Formula, Space group, Method, Result
KClO4, F-43m, ML-r²SCAN, electronic polarisability 6.47 Å³ per formula unit
SrCrC2, P2_1/c, ML-r²SCAN, elastic constant (C66) 41.0 GPa
CrO3, P6_3, ML-r²SCAN, size of hydrostatic d 6.92 pC/N
Pd3Pt, P4/mmm, ML-r²SCAN, plasmonic quality −ε1/ε2 at 633 nm 1.03
AuScHfO5, P1, ML-r²SCAN, transverse sound speed 2.69 km/s
ordered TiAl0.8In0.2, P4/mmm, ML-r²SCAN, net magnetic moment 0.001 μB/atom
Nb2V3Co, R-3m, ML-r²SCAN, elastic constant (C12) 150 GPa
AcMoO4(OH)2, P-1, ML-r2SCAN shifted to the HSE06 gap, refractive index at 589 nm 2.03
Zr2Y9Bi, P4/mmm, ML-r²SCAN, interband ε2 (5 eV) 5.32
Hf7IrO16, P1, ML-r²SCAN, vibrational free energy (1000 K) -212 meV/atom
C10H4Cl2P4S4, P2_1/c, ML-r2SCAN+SOC, conduction spin splitting coefficient α 0.0000 eV Å
Ta2Nb6Ga3Pt3C18, Pm-3, ML-r²SCAN, resistivity times mean free path 31.2 ×10⁻¹⁶ Ω m²
KUSiO5(OH), P21, ML-r2SCAN shifted to the HSE06 gap, onset of direct absorption at 1 per μm 4.35 eV
C14H14N4, R-3m, ML-r2SCAN+rVV10, elastic constant (C44) 5.0 GPa
La2Mg2Ga14Au7, C2/m, ML-r²SCAN, width of hyperbolic range 0.000 eV
AlPd4Bi, P312, ML-r²SCAN, resistivity times mean free path along best axis 12.3 ×10⁻¹⁶ Ω m²